A fitted model's guesses (not calculations):

- Mo6WZn5 (space group Immm): ML-r2SCAN meta-GGA unscreened plasma energy of free electrons 3.42 eV
- Au3Fe2In4Zr4 (space group I4/mmm): ML-r2SCAN meta-GGA unscreened plasma energy of free electrons 2.92 eV
- Ac6Te2S (space group C2/m): ML-r²SCAN+rVV10 unscreened plasma energy of free electrons 2.15 eV
- Ni6GaNb (space group Pmm2): ML-r2SCAN meta-GGA unscreened plasma energy of free electrons 3.04 eV
- Sn3Cu5Ca4 (space group Cm): ML-r2SCAN meta-GGA unscreened plasma energy of free electrons 2.63 eV
- Ba3SrAu (space group Cm): ML-r2SCAN meta-GGA unscreened plasma energy of free electrons 1.48 eV
- Ni6Fe3As4P2 (space group Cm): ML-r2SCAN meta-GGA unscreened plasma energy of free electrons 2.64 eV
- La3PtCu2 (space group Cmmm): ML-r2SCAN meta-GGA unscreened plasma energy of free electrons 4.19 eV